Surrogate-model predictions (not calculations).

Pt5Ga2Mn5S16 in F-43m was studied in ML-DFT-HSE06, where its estimated E_gap equals 0.1 eV.

Within ML-r2SCAN with HSE06 band edges, a Mg atom occupying an In lattice site in AlInCu2S4 in I-42m (remark: further charges may be stable) is found to have a (0/-) defect level above the top of the valence band of 0.1 eV.

Within ML-r2SCAN+rVV10, amorphous Si72Y21Al7 oxynitride with 62% N (remark: a learned potential made the glass) is found to have a formation energy relative to the pure elements of -2.0 eV/atom.

Within ML-DFT-r2SCAN, ZrSi in contact with AlN (10-10) is found to have an interfacial energy per unit area (γ_int) of 2.3 J m⁻².

Within ML-r2SCAN with HSE06 band edges, PdSb in contact with GaN (0001) (remark: this method failed a lab check) is found to have an n-type barrier height of 0.9 eV.

FeInWO6 in P-1 (at 300 K) was studied in ML-r2SCAN+U, where its κL (isotopically pure) equals 6 W m-1 K-1.

Within ML-DFT-r2SCAN, Rh6RuNi5 in Cmmm is found to have an estimated E_gap of 0.0 eV.

Pt3Te4 (0001) [R-3m] on Hf (0001) [P63/mmc] was studied in ML-r2SCAN+rVV10 (remark: this method failed a lab check), where its interfacial work of separation equals 2.3 J m⁻².